monolayer GeS supported on Ru (10-10)
functional: ML-r2SCAN+rVV10
unrelaxed interfacial cleavage energy: 3.76 J m-2